Properties predicted by machine learning for possibly hypothetical materials (not first-principles results).

Calculations on Zr$_{15}$TaSi$_{16}$ (space group #42) with ML-DFT-r2SCAN yield a bulk modulus of 147 GPa. With ML-DFT-r2SCAN, we obtain for the LaGa$_{2}$/InP(100) interface an interface energy of -0.31 J/m².